Machine-learning estimates, not calculations

Crystal	Space group	Case	Method	Remark	Result
wurtzite GaN	P63mc	Nb_Ga substitutional defect next to one Sn atom in place of a host Ga atom	surrogate HSE06	-	binding energy associated with Nb_Ga(+2) + Sn_Ga(+1) → Nb_Ga–Sn_Ga(+3) -0.86 eV
hafnon, HfSiO4	-	Au_int with charge +3	surrogate r2SCAN	-	diffusion barrier 0.9 eV
β-Si3N4	-	substitutional zirconium on the silicon sublattice beside a boron atom occupying a silicon site	ML-estimated HSE06	-	stabilization energy of the pair in B_Si(-1) + Zr_Si(-2) → B_Si–Zr_Si(-3) -0.56 eV
zinc-blende GaP	-	interstitial H atom and an extra C atom between lattice sites side by side	ML-predicted HSE06	shallow levels aren't counted	ε(+1/0) above the valence band maximum 0.79 eV
α-Al2O3	R-3c	phosphorus on the oxygen site paired with a Te_O substitution	estimated HSE06	-	binding energy (positive if they attract) (between neutral defects) 0.9 eV
bixbyite In2O3	-	Br_i, q = +3	ML-r2SCAN	-	migration barrier 1.5 eV
cubic BN	-	C_N-Si_B pair	ML-HSE06	-	charge-neutral pair binding energy 5.78 eV
rutile TiO2	-	Ca on Ti's site next to Ca on Ti's site	estimated HSE06	shallow levels aren't counted	transition level below conduction band (-2/-4) 2.54 eV